Estimated by a model fitted to DFT

Q: What does ML-predicted r²SCAN+rVV10 give for R-3m PtCoO2(01-12) on Fm-3m Au(110)?
A: The W_sep is 1.72 J/m^2.

Task: estimate the ML-predicted r²SCAN+rVV10 result for V(110)/PdTe(10-11).
Answer: W_sep 3.28 J/m^2

Task: estimate the ML-predicted r²SCAN+rVV10 result for NiAl(110)/cubic TaN(100).
Answer: W_sep 2.37 J/m^2

Task: estimate the ML-predicted r²SCAN+rVV10 result for P6/mmm NbB2(0001) on Pnma TcP3(100) (remark: this method failed a lab check: work of separation).
Answer: W_sep 5.07 J/m^2

Q: What does ML-predicted r²SCAN+rVV10 give for ThIr5(11-21)/BeF2(10-10) (remark: this method failed a lab check: work of separation)?
A: The W_sep is 1.09 J/m^2.

Q: What does ML-predicted r²SCAN+rVV10 give for Fm-3m CoSi2(110) on I41/amd In2S3(001) (remark: this method failed a lab check: work of separation)?
A: The W_sep is 1 J/m^2.

Q: What does ML-predicted r²SCAN+rVV10 give for the interface between Cr(110) and MgCO3(10−14) (remark: this method failed a lab check: a work of adhesion's change between two substrates)?
A: The W_sep is 0.71 J/m^2.

Q: What does ML-predicted r²SCAN+rVV10 give for P213 CoSi(100) on P63/mmc SrCuAs(10-12) (remark: this method failed a lab check: work of separation)?
A: The W_sep is 1.78 J/m^2.

Task: estimate the ML-predicted r²SCAN+rVV10 result for Ti5Al2C3(0001)/cubic GeTe(111) (remark: this method failed a lab check: work of separation).
Answer: W_sep 3 J/m^2

Q: What does ML-predicted r²SCAN+rVV10 give for Mo(111)/Sc5Ge3(0001)?
A: The W_sep is 4.01 J/m^2.

Task: estimate the ML-predicted r²SCAN+rVV10 result for CaI2(0001)/Cu2SiSe3(010).
Answer: W_sep 0.19 J/m^2

Q: What does ML-predicted r²SCAN+rVV10 give for CaSe(100)/TmOI(001)?
A: The W_sep is 0.23 J/m^2.

Task: estimate the ML-predicted r²SCAN+rVV10 result for Mo(100)/Bi(0001).
Answer: W_sep 2.57 J/m^2

Task: estimate the ML-predicted r²SCAN+rVV10 result for Pbam Ti9Se2(100) on Pnma NiGe(101).
Answer: W_sep 4.28 J/m^2

Q: What does ML-predicted r²SCAN+rVV10 give for P4/nmm ZrSiS(001) on P63/mmc Os(0001)?
A: The W_sep is 2 J/m^2.

Q: What does ML-predicted r²SCAN+rVV10 give for V3S(101)/Mo5Si3(110)?
A: The W_sep is 3.8 J/m^2.

Q: What does ML-predicted r²SCAN+rVV10 give for TaIrTe4(001)/Li3N(11-20) (remark: this method failed a lab check: work of separation)?
A: The W_sep is 0.98 J/m^2.

Task: estimate the ML-predicted r²SCAN+rVV10 result for Ti3Al(0001)/Sr3SnO(110).
Answer: W_sep 1.28 J/m^2

Q: What does ML-predicted r²SCAN+rVV10 give for Mo3Te4(10-11)/Sr(10-10)?
A: The W_sep is 1.79 J/m^2.

Task: estimate the ML-predicted r²SCAN+rVV10 result for HfC(100)/NbSb2(20-1).
Answer: W_sep 1.14 J/m^2

Q: What does ML-predicted r²SCAN+rVV10 give for Rb2S3(110)/ZrSe2(0001)?
A: The W_sep is 0.3 J/m^2.

Task: estimate the ML-predicted r²SCAN+rVV10 result for Re(10-10)/Cu2SnTe3(010).
Answer: W_sep 2.14 J/m^2

Task: estimate the ML-predicted r²SCAN+rVV10 result for InBO3(10-11)/MgPdF6(01-12).
Answer: W_sep 0.81 J/m^2

Q: What does ML-predicted r²SCAN+rVV10 give for P21/m TaSe3(001) on P213 RuGe(110) (remark: this method failed a lab check: work of separation)?
A: The W_sep is 1.02 J/m^2.